Surrogate-model predictions

According to ML-HSE, the N(O)-Be(i) associate in α-quartz SiO2 (remark: shallow levels aren't counted) has a (+/2+) charge transition level above the VBM of 0.32 eV.

At the ML-estimated HSE level, Ag on Si's site next to Si on N's site in β-Si3N4 (space group P63/m) (remark: shallow levels aren't counted) shows a (+/2+) charge transition level above the VBM of 1.39 eV.

According to ML-predicted HSE, the Ga(Al)-Sr(Al) associate in w-AlN has a binding energy Eb for Ga(Al)× + Sr(Al)× ⇌ (Ga(Al)-Sr(Al))× (isolated defects minus complex) of 0.07 eV.

According to ML-HSE, the Sc(Zr)-K(i) associate in monoclinic ZrO2 (remark: shallow levels aren't counted) has a (0/+) charge transition level below the CBM of 4.79 eV.

According to estimated r²SCAN, the I–vacancy pair moving on the O sublattice in bixbyite Sc2O3 (singly positive) has a migration barrier of 3.09 eV.

At the ML-r²SCAN level, Ge interstitial migration in bixbyite In2O3 (net charge +4) shows a migration barrier of 1.49 eV.

At the estimated HSE level, the Be(C)-F(i) associate in cubic diamond (C) shows a binding energy Eb for Be(C)× + F(i)′ ⇌ (Be(C)-F(i))′ (isolated defects minus complex) of 2.65 eV.

According to estimated HSE, the Na(Ga)-Sr(Ga) associate in zinc-blende GaP (space group No. 216) has a binding energy Eb for neutral pair from neutral constituents (isolated defects minus complex) of 0.75 eV.

At the estimated HSE level, the Sn(Ga)-Be(i) associate in wurtzite GaN shows a binding energy Eb for Sn(Ga)• + Be(i)•• ⇌ (Sn(Ga)-Be(i))••• (isolated defects minus complex) of -1.06 eV.

At the surrogate HSE level, the Mn(Hf)-v(O) associate in monoclinic HfO2 (space group No. 14) shows a binding energy Eb for EF at midgap (isolated defects minus complex) of 1.85 eV.

According to ML-estimated HSE, the In(Si)-Si(C) associate in 4H-SiC (remark: shallow levels aren't counted) has a (+/3+) charge transition level above the VBM of 0.22 eV.

According to ML-HSE, the As(B)-Lu(B) associate in h-BN (space group No. 194) has a binding energy Eb for EF at midgap (isolated defects minus complex) of 0.49 eV.